Surrogate-model predictions

Task: estimate the ML-HSE06 result for Ge on B's site next to interstitial Cu in cubic BAs in F-43m.
Answer: association energy for Fermi energy at the conduction band edge (> 0 is attractive) 0.73 eV